Surrogate-model predictions

Compound & System & Theory & Eb for (Nb_{Hf}-Mnᵢ)[0] formed from Nb_{Hf}[0] + Mnᵢ[0] (> 0 is attractive) [eV] \\
\hline
monoclinic HfO₂ & nearest-neighbor Nb_{Hf}–Mnᵢ pair & ML-HSE06 & 0.45 \\